Estimates from a network trained on simulations for known or invented materials.

Q: What does ML-PBEsol give for monoclinic Sc4NBr3Cl2 [C2/m]?
A: The ρ(300 K) is 122 μΩ·cm.

Task: estimate the ML-r2SCAN+rVV10 result for a (001) slab of tetragonal RbAgO [I4/mmm] (from the bulk band edges).
Answer: VBM depth below vacuum 3.69 eV

Q: What does ML-r2SCAN give for a (001) slab of triclinic PbZn7Al16O32 [P-1]?
A: The surface formation energy is 1.11 J/m².

Task: estimate the ML-HSE06 result for a (100) slab of monoclinic Mn2Ge5As15Ir5Os3 [P2_1/c] (from the bulk band edges).
Answer: VBM depth below vacuum 5.17 eV